A fitted model's guesses for known or invented materials (not first-principles results).

Calculations on Zr5Ge3 on CdTe(001) with ML-r²SCAN with HSE06 band edges (remark: this method failed a lab check) yield an Ec − EF at the interface of 0.4 eV.

Calculations on Mg5Ga2 on BeTe(110) with ML-r²SCAN with HSE06 band edges (remark: this method failed a lab check) yield an Ec − EF at the interface of 1.4 eV.

Calculations on the ErZn₁₂–AlGaN₂(0001̄) interface with ML-r²SCAN with HSE06 band edges (remark: this method failed a lab check; 4f levels left out) yield an Ec − EF at the interface of 2.2 eV.

With ML-r²SCAN with HSE06 band edges, we obtain for VSn2 on ZnO(000-1) (remark: this method failed a lab check) an Ec − EF at the interface of 0.4 eV.

With ML-r²SCAN with HSE06 band edges, we obtain for the Au₅Sn–AlN(0001̄) interface (remark: this method failed a lab check) an Ec − EF at the interface of 3.4 eV.

Calculations on the VNi₂–GaN(0001) interface with ML-r²SCAN with HSE06 band edges (remark: this method failed a lab check) yield an Ec − EF at the interface of 0.8 eV.

Calculations on ZrRuSi on β-Ga2O3(100) with ML-r²SCAN with HSE06 band edges (remark: this method failed a lab check) yield an Ec − EF at the interface of 0.2 eV.

Calculations on the TiOs–diamond(111) interface with ML-r²SCAN with HSE06 band edges (remark: this method failed a lab check) yield an Ec − EF at the interface of 4.1 eV.

With ML-r²SCAN with HSE06 band edges, we obtain for the WNi₄–4H-SiC(0001̄) interface (remark: this method failed a lab check) an Ec − EF at the interface of 1.3 eV.

With ML-r²SCAN with HSE06 band edges, we obtain for the Cr₃Ga–Si(111) interface (remark: this method failed a lab check) an Ec − EF at the interface of 0.4 eV.

With ML-r²SCAN with HSE06 band edges, we obtain for the Nb₃Pt–GaN(0001̄) interface (remark: this method failed a lab check) an Ec − EF at the interface of 0.9 eV.

With ML-r²SCAN with HSE06 band edges, we obtain for the ScGe–Si(111) interface, with O segregated at the interface (remark: this method failed a lab check) an Ec − EF at the interface of 0.3 eV.

Calculations on the FeB₄–Si(110) interface, with Al segregated at the interface with ML-r²SCAN with HSE06 band edges (remark: this method failed a lab check) yield an Ec − EF at the interface of 0.5 eV.

With ML-r²SCAN with HSE06 band edges, we obtain for RhSi on Ga2AsP(001) (remark: this method failed a lab check) an Ec − EF at the interface of 1.2 eV.

With ML-r²SCAN with HSE06 band edges, we obtain for the AuZn–AlGaN₂(0001̄) interface (remark: this method failed a lab check) an Ec − EF at the interface of 2.6 eV.

With ML-r²SCAN with HSE06 band edges, we obtain for the La₂Sn₅–InAlP₂(001) interface (remark: this method failed a lab check) an Ec − EF at the interface of 1.0 eV.

With ML-r²SCAN with HSE06 band edges, we obtain for the Ag₃Sb–Si(110) interface (remark: this method failed a lab check) an Ec − EF at the interface of 0.7 eV.

Calculations on the BaSi₆–InGaP₂(110) interface with ML-r²SCAN with HSE06 band edges (remark: this method failed a lab check) yield an Ec − EF at the interface of 0.8 eV.

With ML-r²SCAN with HSE06 band edges, we obtain for MgAg on Si(111), with segregated Cl (remark: this method failed a lab check) an Ec − EF at the interface of 0.6 eV.

Calculations on the YGa₂–4H-SiC(0001) interface with ML-r²SCAN with HSE06 band edges (remark: this method failed a lab check) yield an Ec − EF at the interface of 1.3 eV.

Calculations on the AuPb₃–ZnO(0001) interface with ML-r²SCAN with HSE06 band edges (remark: this method failed a lab check) yield an Ec − EF at the interface of -0.4 eV.

With ML-r²SCAN with HSE06 band edges, we obtain for the YNi–Ga₂AsSb(110) interface (remark: this method failed a lab check) an Ec − EF at the interface of 0.0 eV.

With ML-r²SCAN with HSE06 band edges, we obtain for PtCoO2 on InP(001) (remark: this method failed a lab check) an Ec − EF at the interface of 0.3 eV.

Calculations on the Pt₇Cu–β-Ga₂O₃(100) interface with ML-r²SCAN with HSE06 band edges (remark: this method failed a lab check) yield an Ec − EF at the interface of 1.0 eV.

Calculations on the Nb₄N₅–diamond(110) interface with ML-r²SCAN with HSE06 band edges (remark: this method failed a lab check) yield an Ec − EF at the interface of 4.2 eV.

With ML-r²SCAN with HSE06 band edges, we obtain for the Zr₃Cu₄Si₂–SiGe(001) interface (remark: this method failed a lab check) an Ec − EF at the interface of 0.5 eV.

Calculations on the Tb–AlN(101̄0) interface with ML-r²SCAN with HSE06 band edges (remark: this method failed a lab check; 4f levels left out) yield an Ec − EF at the interface of 2.3 eV.

With ML-r²SCAN with HSE06 band edges, we obtain for the Ti₃Ir–AlGaN₂(0001) interface (remark: this method failed a lab check) an Ec − EF at the interface of 0.8 eV.

Calculations on Sc3Si5 on diamond(110) with ML-r²SCAN with HSE06 band edges (remark: this method failed a lab check) yield an Ec − EF at the interface of 4.3 eV.

Calculations on the RhTe–AlGaN₂(101̄0) interface with ML-r²SCAN with HSE06 band edges (remark: this method failed a lab check) yield an Ec − EF at the interface of 2.2 eV.

With ML-r²SCAN with HSE06 band edges, we obtain for the CoGa₃–InAs(110) interface (remark: this method failed a lab check) an Ec − EF at the interface of -0.4 eV.

With ML-r²SCAN with HSE06 band edges, we obtain for the ErH₂–β-Ga₂O₃(100) interface (remark: this method failed a lab check; 4f levels left out) an Ec − EF at the interface of 0.0 eV.